# Surrogate-model predictions (not first-principles results)

[ML-r²SCAN+rVV10 with HSE06 band edges] cubic SrF2(111)/orthorhombic BaB2Se6(001) heterointerface: valence offset (film less substrate) = -3.8 eV
[ML-r²SCAN+rVV10 with HSE06 band edges] Sn(100)/BaO-terminated BaTiO3(001): electron barrier = 1.2 eV
[ML-HSE06] cubic Ac3CoO6 [I2_13, #199]: electronic permittivity = 4.1
[ML-r²SCAN] MgZrRh4Zn2 [P4/mmm]: plasma frequency = 4.7 eV
[ML-r²SCAN] (100) cubic LiCu3TiS4 surface [P-43m, #215]: surface energy = 0.5 J/m²
[ML-r²SCAN] crystalline YNi/amorphous ZrO2 stack (remark: a learned potential made the glass): unrelaxed work of separation = 4.2 J/m²
[ML-r²SCAN+rVV10] (301) orthorhombic CsHgAlTe3 surface [C222_1, #20]: surface energy = 0.3 J/m²
[ML-HSE06] Y13SeO14F17 [P21/c]: estimated band gap = 5.1 eV